Surrogate-model predictions

hexagonal Ru2B3(10-10) deposited on cubic CdS(110) by ML-predicted r²SCAN+rVV10 (remark: this method failed a lab check: work of separation) => ideal work of separation (W_sep) 1.5 J m⁻²
hexagonal SrAg5(0001) deposited on tetragonal HfSiS(001) by ML-predicted r²SCAN+rVV10 => ideal work of separation (W_sep) 1 J m⁻²
YVO4(100) with a Be(0001) overlayer by ML-predicted r²SCAN+rVV10 (remark: this method failed a lab check: a work of adhesion's change between two substrates) => separation work 0.7 J m⁻²
Pm-3m CoAl(110) on F-43m TiNiSn(110) by ML-predicted r²SCAN+rVV10 (remark: this method failed a lab check: work of separation) => ideal work of separation (W_sep) 4.4 J m⁻²